Machine-learning estimates, not calculations

We ran ML-estimated r2SCAN on As_P with a neighbouring V_P in charge state +1 in GaP (zinc-blende) and found that its energy barrier for diffusion (excluding formation) is 2.96 eV.
We ran estimated r2SCAN on diffusing Pd interstitials with charge 0 in rutile GeO2 and found that its hopping barrier for long-range diffusion is 0.37 eV.
When Mo migration by the interstitial mechanism in ZrO2 (P21/c) (monoclinic, charge +6) is calculated with ML-predicted r2SCAN, the migration enthalpy is 2.23 eV.
We ran ML-r2SCAN on Cu in interstitial configuration [0] in GaAs (zinc-blende) and found that its rate-limiting migration barrier is 0.32 eV.
When Mn in interstitial configuration, q = +2 in orthorhombic Si2N2O is calculated with surrogate HSE06, the migration enthalpy is 0.46 eV.
We ran ML-predicted r2SCAN on the +4 state of Pt_int in rutile SnO2 and found that its diffusion barrier is 1.46 eV.
When Zn substituting Ir and migrating via a Ir vacancy in fcc Ir is calculated with ML-r2SCAN, the kinetic barrier to long-range diffusion is 2.34 eV.
When Cu_i [+2] in ZnO (P63mc) (wurtzite) is calculated with ML-r2SCAN, the energy barrier for diffusion (excluding formation) is 0.53 eV.
When mobile interstitial Pd carrying total charge +2 in YF3 (Pnma) (orthorhombic) is calculated with estimated HSE06, the diffusion barrier is 1.83 eV.
We ran ML-predicted r2SCAN on arsenic migration by the vacancy mechanism in ZnSe (F-43m) (zinc-blende, on Se's site, paired with a vacancy of Se, charge +1) and found that its activation energy for migration is 1.76 eV.
We ran estimated r2SCAN on Sc on interstitial sites [+3] in TiO2 (I41/amd) (anatase) and found that its activation energy for migration is 1.17 eV.
When Se_F with a neighbouring V_F carrying total charge +2 in CaF2 (Fm-3m) (fluorite-type) is calculated with surrogate r2SCAN, the activation energy for migration is 2.05 eV.